A fitted model's guesses.

Calculations on the (10-12) surface of La4Pd11 (P-3m1) with ML-r²SCAN+rVV10 yield a surface energy σ of 1.53 J m⁻².
Calculations on the (20-21) surface of LiBiZnF6 (P-31c) with ML-DFT-r2SCAN yield a surface energy σ of 0.44 J m⁻².